AgHg₄Pd₄Sb₄Ta₃ (#25) | ML-DFT-HSE06 | predicted VBM–CBM gap 0.00 eV
MnW₅ (#187) | ML-r²SCAN, from the Fermi surface | average plasma frequency 4.82 eV
CsFHO₂P (#148) | ML-DFT-r2SCAN | elastic shear modulus 6.5 GPa
AgCuFe2Se4 (P-1), Fe vacancy, in the growth that favours it most | ML-r²SCAN+rVV10 with HSE06 band edges (remark: further charges may be stable) | defect formation energy at mid-gap 1.10 eV
CdK₂S₄Si (#15), temperature: 300 | ML-DFT-r2SCAN | lattice contribution to the thermal conductivity at 300 K (directional average, single isotope per element, r2SCAN + BTE) 0.47 W/m·K
P63mc BeO(0001)A on P41212 MgAs4(103), fit 3 | ML-r²SCAN+rVV10 with HSE06 band edges | valence band discontinuity ΔEv (positive if higher in BeO) -4.12 eV
CuNb7S9 (P4/mmm), (101) surface | ML-DFT-r2SCAN | E_vac − EF 4.43 eV
C₆H₆AgLiN₄ (#14), (010) slab | ML-r²SCAN+rVV10 | VBM depth below vacuum 5.76 eV
GeRh₂Y₃ (#182) | ML-DFT-r2SCAN | bulk modulus 95 GPa
Ta3Mo on amorphous SiO2 | ML-DFT-r2SCAN (remark: a learned potential made the glass; this method failed a lab check) | effective metal work function 4.04 eV
Ga₃In₂O₇ (#11) | ML-r²SCAN+rVV10 | E_f -1.94 eV/atom
Ge–Se–S glass (53 at.% Ge, 35 at.% Se and 12 at.% S) | ML-r²SCAN+rVV10 (remark: a learned potential made the glass) | E_form -0.10 eV/atom
S₂Te (#1) | ML-r²SCAN and r²SCAN+rVV10 | static dielectric constant 11.0
Al₂Ba₃O₈Zr (#164), F on the O site, in the growth that favours it most | ML-r²SCAN with HSE06 band edges (remark: further charges may be stable) | defect formation energy at mid-gap -0.74 eV
O₅Y₂Zn₂ (#62) | ML-DFT-r2SCAN | effective hole mass 1.25 mₑ
CsF₄Gd (#62), (210) slab, from the bulk band edges | ML-DFT-HSE06 | VBM depth below vacuum 9.33 eV
RbTlSe (Pnma), (121) surface | ML-r²SCAN+rVV10 | γ_surf 0.30 J m⁻²
Li₂S₂Zn (#137), (001) slab | ML-DFT-r2SCAN | VBM depth below vacuum 5.15 eV
CsSiTe₂ (#137) | ML-DFT-r2SCAN | optical dielectric constant calculated with r2SCAN 5.03
Al₀.₆₃Si₀.₂₇K₀.₁Ox glass | ML-r²SCAN+rVV10 (remark: a learned potential made the glass) | modulus of elasticity 93 GPa
AlTi3As4 (Pm-3m), Al and Ti on each other's sites, charge: 0 | ML-DFT-r2SCAN | antisite pair formation energy (nearby sites) 0.04 eV
BiPd₅Se (#123), (001) slab | ML-RPBE | RPBE ΔE_ads(*H) -0.23 eV
La3MgZn7 (Cmcm) | ML-DFT-HSE06 | predicted VBM–CBM gap 0.00 eV
β-Al₀.₇₅In₀.₅Ga₀.₇₅O₃/β-Ga₂O₃ heterojunction on β-Al₁.₂₅Ga₀.₇₅O₃(−201) | an ML model of a dielectric-dependent hybrid + SOC (remark: this method failed a lab check) | valence band discontinuity ΔEv (positive if higher in β-Al₀.₇₅In₀.₅Ga₀.₇₅O₃) 0.36 eV
ZrAg in contact with ZnO(0001) | ML-r²SCAN with HSE06 band edges (remark: this method failed a lab check) | n-type Schottky barrier height -0.58 eV
NiCoGaO4 (P4122) | ML-r²SCAN+U+rVV10 | effective hole mass 4.8 mₑ
YZn(100) contact to MgO(100), lattice match 2 | ML-r²SCAN+rVV10 with HSE06 band edges (remark: this method failed a lab check) | n-type Schottky barrier height 2.54 eV
Au₈BaPt₄ (#139) | ML-DFT-r2SCAN | predicted VBM–CBM gap 0.00 eV
Fe₄GaRh₉Ti₂ (#82) | ML-DFT-r2SCAN | E_f -0.47 eV/atom
amorphous Si63Co37 oxide | ML-DFT-r2SCAN (remark: a learned potential made the glass) | predicted band gap Eg including band-tail states 3.22 eV
YGe₃(010) deposited on InTe(100) | ML-r²SCAN+rVV10 (remark: this method failed a lab check) | interfacial work of separation 1.58 J m⁻²
K0.5Ag0.5NbO3/La0.5Bi0.5In0.5Lu0.5O3 on Sr0.5Pb0.5TiO3(001) | an ML model of a dielectric-dependent hybrid + SOC (remark: this method failed a lab check) | conduction band discontinuity ΔEc (positive if higher in La₀.₅Bi₀.₅In₀.₅Lu₀.₅O₃) 2.00 eV